Rough figures, taken from calculations and perturbed at random.

What does approximate r2SCAN+rVV10 with HSE06 band edges give for the valence-band offset (film minus the substrate) of PbS(111) grown on Bi₂Se₃O₁₀(100)? 4.3 eV.
We consider Agᵢ diffusion in titanium dioxide (P4₂/mnm, No. 136, rutile, +1 charge state), for which the approximate r2SCAN upper limit of the migration energy for three-dimensional diffusion is about 0.84 eV.
The valence-band offset (bottom layer minus the top layer) obtained with approximate r2SCAN+rVV10 with HSE06 band edges for CaFI/BiI₃ bilayer (remark: this method failed a lab check: barrier for holes) is 0.22 eV.
For Bi replacing Ge or Si at the interface between Ge and the Si(110) substrate (1.59 x 10^14 cm^-2), the ΔE_seg (bulk Ge → interface) expected from approximate r2SCAN is about 0.05 eV.
Note that the approximate r2SCAN migration barrier in all three dimensions for Mnᵢ diffusion in magnesium oxide (+2 charge state, unpaired electrons: 5) is about 0.31 eV.
Going by approximate r2SCAN+rVV10 with HSE06 band edges, the valence-band offset (bottom layer minus the top layer) for MgAl₂Se₄/GaS bilayer (remark: this method failed a lab check: barrier for holes) should be -1.67 eV.
The approximate PBE0 value of the association energy for B_Mg[1+] + N_O[3+] ⇌ (B_Mg-N_O)[4+] (positive if bound) for B on Mg's site next to N on O's site in MgO (Fm-3m) (remark: B_Mg–N_O(+4) has rearranged away from the named sites; B_Mg–N_O(+4) may not be converged) is 3.6 eV.
Evaluating the W_sep for Pd₃Te₂(110) deposited on RbLuS₂(0001) (remark: this method failed a lab check: work of separation) with approximate r2SCAN+rVV10 gives about 0.52 J m-2.
